- C$_{17}$H$_{12}$ClN$_{3}$O$_{5}$ in No. 2: ML-r2SCAN+rVV10 average sound speed v$_{avg}$ 2.1 km/s
- LaIr$_{3}$B in No. 160: ML-r²SCAN g(E$_{F}$) 0.55 per eV per atom
- NaPtCeSeS$_{2}$ in No. 11: ML-r2SCAN+rVV10 spin polarization P of the electric current -21 %
- C$_{19}$H$_{24}$Cl$_{2}$N$_{2}$O$_{9}$ in No. 1: ML-r2SCAN+rVV10 shifted to the HSE06 gap optical birefringence at 589 nm 0.3
- Sc$_{2}$Mo$_{3}$O$_{12}$ in No. 230: ML-HSE06 predicted band gap in the presence of spin-orbit coupling 5.0 eV
- rhombohedral HgIn (01$\bar{1}$2) with a Pu2C3-type Y$_{2}$C$_{3}$ (100) overlayer: ML-r2SCAN+rVV10 ΔΦ (film relative to the substrate) -1.0 eV
- amorphous Sn/Zn-doped PbO (14 cation % Sn and 3 cation % Zn): ML-r2SCAN with HSE06's shift (remark: a learned potential made the glass; this method failed a lab check) refractive index at 633 nm 2.34
- cobaltaustinite (CaCo(AsO$_{4}$)(OH)): ML-r²SCAN electron effective mass m$_{e}$* along the c direction 0.5 m0
- RbIn$_{7}$Ca$_{8}$F$_{48}$ in No. 148: ML-PBEsol density of states at the Fermi level 0.7 per eV per atom
- Be$_{12}$Zn$_{4}$Te$_{9}$Se$_{3}$S$_{4}$ in No. 1: ML-r²SCAN r²SCAN bandgap excluding SOC 2.5 eV
- La2CuAu3Al4 in P-4m2: ML-r²SCAN interband imaginary permittivity ε″ at 2 eV 14
- Cs2MgNiIn6 in R-3m: ML-r²SCAN interband imaginary permittivity ε″ at 2 eV 22
- LiHgMoCl$_{6}$ in No. 149: ML-r2SCAN+rVV10 shifted to the HSE06 gap birefringence in the long-wavelength limit 0.04
- Pb$_{2}$GaAlS$_{5}$ in No. 1: ML-r²SCAN C44 16 GPa
- CaYAgS$_{3}$ in No. 11: ML-r²SCAN T$_{D}$ derived from the average phonon frequency 331 K
- Os(0001) on MgO(110) (rock salt structure): ML-r2SCAN+rVV10 (remark: this method failed a lab check) contact angle (CA) 113 deg
- Ba$_{2}$PdAl$_{2}$Si$_{3}$S$_{12}$ in No. 140: ML-r²SCAN mass per unit volume 2.8 g/cm3
- Ta$_{4}$SnRh$_{2}$S$_{5}$ in No. 164: ML-r²SCAN cohesive energy per atom 5.9 eV per atom
- Hf$_{7}$ScAl$_{2}$SnSbAu$_{4}$ in No. 69: ML-r²SCAN unscreened plasma energy (minimum over polarisation directions) 2.1 eV
- GaCu5Si5Pd7 in I4/mmm: ML-r²SCAN reflectance at a wavelength of 633 nm 60 %
- Hf$_{8}$Co$_{2}$Cu$_{2}$Ni$_{2}$S$_{9}$ in No. 74: ML-r²SCAN real part of the dielectric constant at a wavelength of 633 nm 7
- Fe$_{2}$PdGa in No. 63: ML-r²SCAN plasmonic quality factor −ε$_{1}$/ε$_{2}$ at 633 nm 0.4
- Ga$_{20}$CuAg$_{2}$Pd$_{6}$Pt in No. 164: ML-r²SCAN interband imaginary permittivity ε″ at 0.5 eV 107
- TmAgSe$_{2}$ in No. 19, Cd atom occupying a Tm lattice site: ML-HSE06 (remark: further charges may be stable; 4f levels left out) (0/−) CTL below the CBM 2.0 eV
- Na$_{2}$BeSnSe$_{4}$ in No. 82: ML-r2SCAN shifted to the HSE06 gap photon energy hν at the 10 per micron onset of direct absorption 3.3 eV
- CeIrGe$_{2}$ in No. 63: ML-r²SCAN lowest plasmon excitation energy 16 eV
- CaYbInS4 in Pnma, Al on Yb's site, in the growth that favours it most: ML-r2SCAN+rVV10 with HSE06 band edges (remark: further charges may be stable) formation energy in the +1 charge state with the Fermi level at the valence band maximum 0.5 eV
- Ir$_{3}$PtAl$_{4}$ in No. 123: ML-r²SCAN interband imaginary permittivity ε″ at 0.5 eV 41
- Au$_{7}$Zn$_{5}$ in No. 52: ML-r²SCAN B/G 5.8
- SbIr$_{2}$Al$_{8}$ in No. 71: ML-r²SCAN average interband ε₂ between 800 and 2500 nm 24
- Pt$_{2}$Cr$_{2}$S$_{7}$ in No. 2: ML-r²SCAN ε$_{ionic}$ 2.3
- SrMnTiO6 in P312: ML-r2SCAN+U longitudinal sound velocity 6.3 km/s